Within ML-r2SCAN with HSE06's shift, amorphous Sr-Y-Hf-O (cation ratio Sr:Y:Hf = 46:41:13) (remark: a learned potential made the glass; this method failed a lab check) is found to have a predicted optical band gap E$_{g}$ from the Tauc plot of 4.79 eV. monoclinic K$_{2}$SnNb$_{3}$O$_{8}$Br (space group #8) was studied in ML-r2SCAN, from the Fermi surface, where its directionally averaged Drude plasma energy equals 2.61 eV. Within ML-r2SCAN+rVV10, Ca3PbSe12 (space group I41/a) is found to have a rigidity modulus of 17.9 GPa. A dilute Pt solute in La (space group P6/mmm) was studied in ML-r2SCAN, where its heat of solution with respect to the pure elemental solute equals -1.76 eV. Within ML-r2SCAN, orthorhombic RuRhSiSn (space group #47) is found to have a ħω_p of 5.25 eV. Within ML-r2SCANh, trigonal GdAgSe$_{2}$ (space group #150) is found to have an ε(0) of 17.0. amorphous Si67Ge26Sn7 oxide was studied in ML-r2SCAN+rVV10 (remark: a learned potential made the glass), where its ΔE$_{f}$ equals -2.54 eV per atom. Within ML-r2SCAN+rVV10, the NiAl(110)/CdTe(110) interface (remark: this method failed a lab check) is found to have an ideal work of separation of 0.97 J/m². Within ML-r2SCAN, the (11-26) surface of Sc3AlTe7Se (space group R3) is found to have an IP of 5.34 eV. Within ML-r2SCAN+rVV10, amorphous Si$_{31.1}$Al$_{8.8}$O$_{29.4}$N$_{30.6}$ (remark: a learned potential made the glass) is found to have a mass density of 2.85 g/cm^3. Within ML-r2SCAN+rVV10, tetragonal Si$_{3}$Pd$_{8}$Se$_{12}$S (space group #99) is found to have a predicted electronic band gap of 0.29 eV. Within ML-r2SCAN, Pd4Ag3Hg (space group P4/mmm) is found to have a predicted electronic band gap of 0.00 eV. PdCu$_{3}$/AlGaSb$_{2}$(110) was studied in ML-r2SCAN, where its interfacial energy equals 0.28 J/m². Within ML-r2SCAN+rVV10, the KZnF$_{3}$(100)/ZrSiS(001) interface (remark: this method failed a lab check) is found to have an ideal work of separation of 0.63 J/m². Within an ML model of a dielectric-dependent hybrid with spin–orbit coupling, the β-Al$_{0.75}$In$_{0.5}$Ga$_{0.75}$O$_{3}$/β-Ga$_{2}$O$_{3}$ heterojunction, (010) orientation, at the in-plane lattice constant of β-AlGaO$_{3}$ (remark: this method failed a lab check) is found to have a VBM of β-Al$_{0.75}$In$_{0.5}$Ga$_{0.75}$O$_{3}$ relative to β-Ga$_{2}$O$_{3}$ of 0.13 eV. trigonal RbPr(SO$_{4}$)$_{2}$·H$_{2}$O (space group #152) was studied in ML-r2SCAN, where its electron band mass equals 0.56 m_e. Within ML-r2SCAN, orthorhombic CuCoF$_{4}$ (space group #65) is found to have an effective mass (holes) of 4.2 m_e. Within ML-r2SCAN, monoclinic VIn$_{3}$Bi$_{9}$SO$_{23}$ (space group #12) is found to have a high-frequency dielectric constant ε$_{∞}$ (r2SCAN) of 5.68. Within ML-r2SCAN+rVV10, C2/c PrNbO4(110) on Pnma BaCu2Se2(001) (remark: this method failed a lab check) is found to have an ideal work of separation of 1.10 J/m². A Cu interstitial defect (Cu$_{i}$) in monoclinic YSc$_{2}$In$_{3}$Se$_{6}$ (space group #12) was studied in ML-HSE06 (remark: further charges may be stable), where its (0/-1) acceptor level above the valence band equals 0.60 eV. InSiZn (space group Imma) was studied in ML-PBEsol, where its bulk modulus B equals 67 GPa. Within ML-r2SCAN, amorphous Al46Ti22Mg20Si12 oxide (remark: a learned potential made the glass) is found to have a formation energy E$_{f}$ of -3.06 eV per atom. the orthorhombic Ca$_{2}$Sc$_{8}$Si (140) surface (space group #38) was studied in ML-r2SCAN, where its work function φ equals 3.14 eV. amorphous silicon-arsenic-tellurium-sulfur (3 at.% Si, 24 at.% As, 6 at.% Te and 67 at.% S) was studied in ML-HSE06 (remark: a learned potential made the glass), where its predicted band gap (tail states excluded) equals 2.52 eV. Within ML-r2SCAN+rVV10 with HSE06 band edges, Ibam SiS2(010) on P63/mmc MoS2(0001) is found to have a VBM of SiS$_{2}$ relative to MoS$_{2}$ of -1.24 eV. The (100) surface of LiSrCaGeN3 (space group C2/c) was studied in ML-r2SCAN, where its IP equals 2.54 eV. cubic Cd$_{6}$BaO$_{8}$ (space group #225) was studied in ML-r2SCAN, where its bulk modulus B equals 112 GPa. Within ML-r2SCAN, amorphous Si68Ni20Mg12 oxynitride with 44% N (remark: a learned potential made the glass) is found to have a static dielectric constant ε$_{0}$ of 7.9. Br replacing O (Br$_{O}$) in tetragonal CuO$_{3}$ (space group #113) was studied in ML-HSE06 (remark: further charges may be stable), where its (+1/0) donor level above the valence band equals 0.87 eV. Within ML-HSE06, amorphous arsenic-sulfur (31 at.% As and 69 at.% S) (remark: a learned potential made the glass) is found to have a predicted band gap (tail states excluded) of 2.78 eV. SrHfO3/La0.5Bi0.5InO3 on LaScO3(001) was studied in an ML model of a dielectric-dependent hybrid with spin–orbit coupling (remark: this method failed a lab check), where its CBM of La$_{0.5}$Bi$_{0.5}$InO$_{3}$ relative to SrHfO$_{3}$ equals -1.21 eV. the NaNbO$_{3}$/KTaO$_{3}$ heterojunction, (001) orientation, at the in-plane lattice constant of LaScO$_{3}$ was studied in an ML model of a dielectric-dependent hybrid with spin–orbit coupling (remark: this method failed a lab check), where its CBM of KTaO$_{3}$ relative to NaNbO$_{3}$ equals 0.43 eV.